Neither calculated nor measured, every value below is a machine-learned model's estimate of what the named method would find. Some random noise has been added.

The estimated r2SCAN+rVV10 value of the relaxed interfacial work of separation for Au(001) bonded to IrSi(011) (MnP structure) with an amount of F equivalent to 1.14 ML in between (remark: this method has passed no lab check, and failed one on pairs that react) is 0.2 J/m².
Method: estimated HSE06; property: complex binding energy (sum of the two neutral formation energies minus that of the neutral pair); structure: a single Na atom replacing Hf paired with a single Sc atom replacing Hf at nearest-neighbour distance in polar orthorhombic HfO2; value: -0.18 eV.
For a system consisting of a single Au atom replacing Si and an interstitial Pd atom on neighbouring sites in Si (Fd-3m), the estimated HSE06 neutral-pair binding energy is 1.33 eV.
With exchange and correlation described by estimated HSE06, the neutral binding energy (referenced to the two isolated neutral defects, positive if pairing is favoured) for a defect pair in monolayer MoTe2 with Be at a site normally held by Te next to S on the Mo sublattice is about 2.37 eV.
Next is interstitial Mn at the interface that Si(110) forms with NiGe (remark: an idealized interface), where estimated r2SCAN puts the interface segregation energy at -1.96 eV.
When one Si atom in place of a host O atom and one C atom in place of a host Sn atom side by side in litharge-type SnO is treated with estimated HSE06, the binding energy (separated minus paired, all defects neutral) is about 1.7 eV.
This section concerns a defect pair in CeO2 with one Si atom in place of a host O atom next to one Al atom in an interstitial position (remark: all defects neutral), whose defect-pair binding energy in estimated HSE06 is 0.9 eV.
The relaxed film-substrate work of separation for the Cr(110)/tungsten carbide-type TaN(10-10) stack with an amount of Cr equivalent to 0.17 ML between the layers (remark: not checked against measurements), according to estimated r2SCAN, is about 2.9 J/m2.
If estimated HSE06 is used for the GaZn2V cluster in silicon (remark: all defects neutral), the resulting cumulative binding energy is 5.0 eV.
The estimated HSE06 prediction for the pair binding energy (neutral charge states, negative if unbound) of Cu at a site normally held by Ge next to Mn occupying one Ge site in SiGe, ordered as zinc blende (the real alloy is random) is 0.4 eV.
